Within ML-r²SCAN+rVV10 with HSE06 band edges, a VSe2 contact to ML TiS3 (remark: this method failed a lab check) is found to have a Schottky barrier Φ_n of 0.55 eV. Within ML-r²SCAN+rVV10 with HSE06 band edges, monolayer GaS on VSe2 (remark: this method failed a lab check) is found to have a Schottky barrier Φ_n of 1.58 eV. monolayer GaTe on Ti(0001) was studied in ML-r²SCAN+rVV10 with HSE06 band edges (remark: this method failed a lab check), where its Schottky barrier Φ_n equals 0.67 eV. Within ML-r²SCAN+rVV10 with HSE06 band edges, monolayer α-In2Se3 (octahedral In down) on Ir(110) (remark: this method failed a lab check) is found to have a Schottky barrier Φ_n of -0.27 eV. Within ML-r²SCAN+rVV10 with HSE06 band edges, an In (101) contact to ML WSSe (S side down) (remark: this method failed a lab check) is found to have a Schottky barrier Φ_n of 0.25 eV. Within ML-r²SCAN+rVV10 with HSE06 band edges, a Sn (101) contact to ML PtSe2 (remark: this method failed a lab check) is found to have a Schottky barrier Φ_n of 0.73 eV. a CoSi2 (110) contact to ML WSe2 was studied in ML-r²SCAN+rVV10 with HSE06 band edges (remark: this method failed a lab check), where its Schottky barrier Φ_n equals 0.86 eV. an Ag (100) contact to ML PtSe2 was studied in ML-r²SCAN+rVV10 with HSE06 band edges (remark: this method failed a lab check), where its Schottky barrier Φ_n equals 0.75 eV. monolayer PbI2 on Sb(01-12) was studied in ML-r²SCAN+rVV10 with HSE06 band edges (remark: this method failed a lab check), where its Schottky barrier Φ_n equals -0.01 eV. Within ML-r²SCAN+rVV10 with HSE06 band edges, monolayer GaS on Mg(10-10) (remark: this method failed a lab check) is found to have a Schottky barrier Φ_n of 0.35 eV. Within ML-r²SCAN+rVV10 with HSE06 band edges, an Ir (110) contact to ML HfS2 (remark: this method failed a lab check) is found to have a Schottky barrier Φ_n of 0.60 eV. a TaC (100) contact to ML SnS2 was studied in ML-r²SCAN+rVV10 with HSE06 band edges (remark: this method failed a lab check), where its Schottky barrier Φ_n equals 0.14 eV. a Ru (0001) contact to ML antimonene was studied in ML-r²SCAN+rVV10 with HSE06 band edges (remark: this method failed a lab check), where its Schottky barrier Φ_n equals 0.90 eV. monolayer SnSe on Fe(100) was studied in ML-r²SCAN+rVV10 with HSE06 band edges (remark: this method failed a lab check), where its Schottky barrier Φ_n equals 0.59 eV. Within ML-r²SCAN+rVV10 with HSE06 band edges, a Cu3Au (111) contact to ML InSe (remark: this method failed a lab check) is found to have a Schottky barrier Φ_n of 0.28 eV. Within ML-r²SCAN+rVV10 with HSE06 band edges, a Ru (11-20) contact to ML α-In2Se3 (octahedral In down) (remark: this method failed a lab check) is found to have a Schottky barrier Φ_n of -0.05 eV. a HfN (100) contact to ML SnS2 was studied in ML-r²SCAN+rVV10 with HSE06 band edges (remark: this method failed a lab check), where its Schottky barrier Φ_n equals 0.20 eV. Within ML-r²SCAN+rVV10 with HSE06 band edges, a Ti (0001) contact to ML HfS2 (remark: this method failed a lab check) is found to have a Schottky barrier Φ_n of 0.56 eV. monolayer InSe on Ca2N was studied in ML-r²SCAN+rVV10 with HSE06 band edges (remark: this method failed a lab check), where its Schottky barrier Φ_n equals 0.37 eV. Within ML-r²SCAN+rVV10 with HSE06 band edges, monolayer PbI2 on ZrSiS (remark: this method failed a lab check) is found to have a Schottky barrier Φ_n of 0.59 eV. Within ML-r²SCAN+rVV10 with HSE06 band edges, a ZrC (100) contact to ML ZrS2 (remark: this method failed a lab check) is found to have a Schottky barrier Φ_n of 0.27 eV. Within ML-r²SCAN+rVV10 with HSE06 band edges, monolayer Sb2Te3 on Bi(01-12) (remark: this method failed a lab check) is found to have a Schottky barrier Φ_n of -0.15 eV. monolayer WSe2 on Rh(100) was studied in ML-r²SCAN+rVV10 with HSE06 band edges (remark: this method failed a lab check), where its Schottky barrier Φ_n equals 0.96 eV. Within ML-r²SCAN+rVV10 with HSE06 band edges, monolayer ZrS2 on Y(0001) (remark: this method failed a lab check) is found to have a Schottky barrier Φ_n of 0.44 eV.